Estimates, from a fitted model

For each compound: ML-estimated Young's modulus [gigapascals]; ML-estimated compression modulus [GPa]; ML-estimated melting point [K]
Co0.418Ir0.022Ta0.48V0.08C: 377, 298, 2115
cubic Al0.8Ni6.32Mo0.8536Ir0.0264 (Pm-3m): 233, 201, 1579
S0.25Se0.75: 24.3, 13.8, 461
CuPtCo: 187, 194, 1428
DySbO4: 180, 162, 2059
MnSc2C: 139, 102, 1728
Pt5CuSc: 227, 213, 1767
Mn0.9Cu2.1InN0.89: 132, 105, 1032